Estimates for ideal, clean interfaces

With ML-estimated r²SCAN+rVV10, we obtain for the HfN(100)/Sn(110) interface a work of separation of 1.52 J m-2. Calculations on the TmMg(100)/NiGe(101) interface with ML-estimated r²SCAN+rVV10 yield a work of separation of 3.35 J m-2. Calculations on the Ti3InN(110)/ScAl3(100) interface with ML-estimated r²SCAN+rVV10 yield a work of separation of 3.22 J m-2. Calculations on Pm-3m NbIr3(100) on Pna21 ZnCl2(010) with ML-estimated r²SCAN+rVV10 (remark: this method failed a lab check: work of separation) yield a work of separation of 1.65 J m-2. Calculations on the Zr5Al3C(10-11)/RuB2(100) interface with ML-estimated r²SCAN+rVV10 yield a work of separation of 4.37 J m-2. Calculations on the PdCoO2(0001)/MnPd(110) interface with ML-estimated r²SCAN+rVV10 yield a work of separation of 4.21 J m-2. Calculations on P63/mmc Mg(10-11) on Pnma Li3PO4(101) with ML-estimated r²SCAN+rVV10 (remark: this method failed a lab check: work of separation) yield a work of separation of 0.61 J m-2. With ML-estimated r²SCAN+rVV10, we obtain for Im-3m Ra(100) on P-3m1 SrZn2P2(0001) (remark: this method failed a lab check: work of separation) a work of separation of 0.91 J m-2.